Task: estimate the ML-r²SCAN+rVV10 result for C2/c CaGa4O7(100) on I4/mmm Cs2HgO2(001) (remark: this method failed a lab check).
Answer: work of separation W_sep 0.97 J m⁻²

Task: estimate the ML-r²SCAN+rVV10 result for bcc Li(110) grown on half-Heusler YNiSb(100) (remark: this method failed a lab check).
Answer: work of separation W_sep 1.56 J m⁻²

Task: estimate the ML-r²SCAN+rVV10 result for rhombohedral LiPb(01-12) grown on rhombohedral KPrTe2(0001) (remark: this method failed a lab check).
Answer: work of separation W_sep 0.29 J m⁻²

Q: What does ML-r²SCAN+rVV10 give for orthorhombic NiSi(001) grown on orthorhombic Sb2Se3(101), lattice match 2 (remark: this method failed a lab check)?
A: The work of separation W_sep is 1.09 J m⁻².

Q: What does ML-r²SCAN+rVV10 give for hexagonal KSnAs(10-10) grown on half-Heusler TaRuSb(110) (remark: this method failed a lab check)?
A: The work of separation W_sep is 1.34 J m⁻².

Q: What does ML-r²SCAN+rVV10 give for hexagonal CuScO2(10-10) grown on tetragonal MgAs4(101) (remark: this method failed a lab check)?
A: The work of separation W_sep is 0.78 J m⁻².

Task: estimate the ML-r²SCAN+rVV10 result for bcc Cr(100) grown on tetragonal Na2HgO2(001) (remark: this method failed a lab check).
Answer: work of separation W_sep 2.17 J m⁻²

Q: What does ML-r²SCAN+rVV10 give for fcc Al(100) grown on orthorhombic Ir2Si(100), lattice match 2 (remark: this method failed a lab check)?
A: The work of separation W_sep is 5.17 J m⁻².

Task: estimate the ML-r²SCAN+rVV10 result for hexagonal Zr3Al3C5(0001) grown on orthorhombic CaAg(010), lattice match 4 (remark: this method failed a lab check).
Answer: work of separation W_sep 1.63 J m⁻²

Q: What does ML-r²SCAN+rVV10 give for cubic TbHg(110) grown on cubic C(110), lattice match 3 (remark: this method failed a lab check)?
A: The work of separation W_sep is 3.51 J m⁻².

Q: What does ML-r²SCAN+rVV10 give for fcc Pt(111) grown on tetragonal YSi2(001) (remark: this method failed a lab check)?
A: The work of separation W_sep is 4.81 J m⁻².

Q: What does ML-r²SCAN+rVV10 give for trigonal PtSe2(0001) grown on hexagonal Tc(0001) (remark: this method failed a lab check)?
A: The work of separation W_sep is 1.84 J m⁻².